Calculated results with some random noise added

At the approximate HSE06 level, the Mg_Hf-S_O complex in monoclinic HfO2 shows a binding energy of the pair in charge state +2 of 4.46 eV.